Properties predicted by machine learning for known or invented materials (not first-principles results):

Q: What does ML-r²SCAN give for CdS2O5 (space group C2/c, no. 15)?
A: The splitting between the lowest and second-lowest conduction bands is 0.14 eV.

Q: What does ML-r²SCAN give for GaNbO4 (space group C2/m, no. 12)?
A: The splitting between the lowest and second-lowest conduction bands is 0.23 eV.

Task: estimate the ML-r2SCAN+rVV10 result for C16H18N4Al2 (space group P21/c, no. 14).
Answer: splitting between the lowest and second-lowest conduction bands 0.00 eV

Q: What does ML-r2SCAN+rVV10 give for C13H11F6Br4As (space group P21/m, no. 11)?
A: The splitting between the lowest and second-lowest conduction bands is 0.02 eV.

Task: estimate the ML-r2SCAN+rVV10 result for Ca3P2 (space group R-3c).
Answer: splitting between the lowest and second-lowest conduction bands 0.43 eV

Task: estimate the ML-r²SCAN result for La3CrBr6N2 (space group C2/m).
Answer: splitting between the lowest and second-lowest conduction bands 0.21 eV

Q: What does ML-r2SCAN+rVV10 give for P14H7NaO8 (space group P-1, no. 2)?
A: The splitting between the lowest and second-lowest conduction bands is 0.04 eV.

Task: estimate the ML-r²SCAN result for RbHgTlTe (space group F-43m, no. 216).
Answer: splitting between the lowest and second-lowest conduction bands 0.39 eV

Task: estimate the ML-r2SCAN+rVV10 result for C13H11TaO5 (space group P-1, no. 2).
Answer: splitting between the lowest and second-lowest conduction bands 0.04 eV

Task: estimate the ML-r²SCAN result for LiTl2PN4 (space group I-42m, no. 121).
Answer: splitting between the lowest and second-lowest conduction bands 2.83 eV

Q: What does ML-r2SCAN+rVV10 give for Sr2Ge2Te5 (space group Pna21, no. 33)?
A: The splitting between the lowest and second-lowest conduction bands is 0.03 eV.

Task: estimate the ML-r2SCAN+rVV10 result for Sb2S5 (space group C2/m).
Answer: splitting between the lowest and second-lowest conduction bands 0.38 eV

Q: What does ML-r2SCAN+rVV10 give for C4H6B12Rb2I12N2 (space group C2/m)?
A: The splitting between the lowest and second-lowest conduction bands is 0.44 eV.

Q: What does ML-r2SCAN+rVV10 give for C26H24P6O4 (space group P-1, no. 2)?
A: The splitting between the lowest and second-lowest conduction bands is 0.10 eV.

Task: estimate the ML-r²SCAN result for CdY2PtO6 (space group P21/c, no. 14).
Answer: splitting between the lowest and second-lowest conduction bands 0.03 eV

Task: estimate the ML-r²SCAN result for NdYSc2O6 (space group Ibca).
Answer: splitting between the lowest and second-lowest conduction bands 0.16 eV

Task: estimate the ML-r2SCAN+rVV10 result for C12H14Sb2Zn6 (space group P63/mmc, no. 194).
Answer: splitting between the lowest and second-lowest conduction bands 0.14 eV

Task: estimate the ML-r2SCAN+rVV10 result for Ca3InP3 (space group Pnma, no. 62).
Answer: splitting between the lowest and second-lowest conduction bands 0.04 eV

Task: estimate the ML-r2SCAN+rVV10 result for Rb2MgTe2 (space group Ibam).
Answer: splitting between the lowest and second-lowest conduction bands 0.85 eV

Q: What does ML-r2SCAN+rVV10 give for TlPbSbBr6 (space group P-31c)?
A: The splitting between the lowest and second-lowest conduction bands is 0.02 eV.

Q: What does ML-r2SCAN+rVV10 give for Cs2Er2HfSe6 (space group C2/m, no. 12)?
A: The splitting between the lowest and second-lowest conduction bands is 0.36 eV.

Task: estimate the ML-r2SCAN+rVV10 result for CsK2InAs2 (space group C2/c, no. 15).
Answer: splitting between the lowest and second-lowest conduction bands 0.94 eV

Q: What does ML-r²SCAN give for Gd4Y2Ti2S7O6 (space group R3m, no. 160)?
A: The splitting between the lowest and second-lowest conduction bands is 0.05 eV.

Task: estimate the ML-r2SCAN+rVV10 result for C24H36N2O6S2 (space group P-1, no. 2).
Answer: splitting between the lowest and second-lowest conduction bands 0.41 eV

Q: What does ML-r²SCAN give for RaB12H12 (space group P31c, no. 159)?
A: The splitting between the lowest and second-lowest conduction bands is 0.34 eV.

Q: What does ML-r²SCAN give for BaV2O6 (space group P-31m)?
A: The splitting between the lowest and second-lowest conduction bands is 0.09 eV.

Q: What does ML-r2SCAN+rVV10 give for Na2Ca3SbAs13S4 (space group P-1, no. 2)?
A: The splitting between the lowest and second-lowest conduction bands is 0.25 eV.

Q: What does ML-r2SCAN+rVV10 give for Ca2SnTe3 (space group Pm, no. 6)?
A: The splitting between the lowest and second-lowest conduction bands is 0.43 eV.

Task: estimate the ML-r²SCAN result for In2TeSO8F2 (space group Imm2, no. 44).
Answer: splitting between the lowest and second-lowest conduction bands 0.87 eV

Task: estimate the ML-r²SCAN result for HfTaN3 (space group R3c, no. 161).
Answer: splitting between the lowest and second-lowest conduction bands 0.10 eV

Q: What does ML-r²SCAN give for CsLiO (space group P4/nmm, no. 129)?
A: The splitting between the lowest and second-lowest conduction bands is 0.21 eV.

Q: What does ML-r2SCAN+rVV10 give for BaZrH2Cl8 (space group P-1, no. 2)?
A: The splitting between the lowest and second-lowest conduction bands is 0.12 eV.